Calculated results with some random noise added

crystal & symmetry & case & method & remark & result \\
\hline
zincblende ZnTe & - & nitrogen-vacancy pair (N_Te–Va_Zn) & approximate HSE06 & N_Te–v_Zn can rearrange into a lower defect & transition level ε(−1/−2) measured down from the CBM 1.67 eV \\
polar orthorhombic HfO2 & Pca21, orthorhombic & nitrogen-silicon pair (N_O–Si_Hf) & approximate HSE06 & some electrons of N_O–Si_Hf(-2) may be the host's own; some electrons of N_O–Si_Hf(-3) may be the host's own & transition level ε(−2/−3) measured down from the CBM 0.52 eV \\
baddeleyite (ZrO2) & - & carbon-nitrogen pair (C_O–N_O) & approximate HSE06 & C_O–N_O(+7) may not be converged; a level of C_O–N_O may be missing & transition level ε(+7/+5) measured down from the CBM 4.75 eV \\